| compound | space group | system | theory | surface energy σ [J m⁻²] |
|---|---|---|---|---|
| HgI6Zn2 | Fdd2, no. 43 | (3 1 1) face | ML-r2SCAN+rVV10 | 0.19 |